1. interface between Ta₃Sn and diamond(001): ML-r2SCAN specific interface energy γi 3.62 J/m2
2. interface between MoRh₃ and gallium nitride (101̄0): ML-r2SCAN specific interface energy γi 2.08 J/m2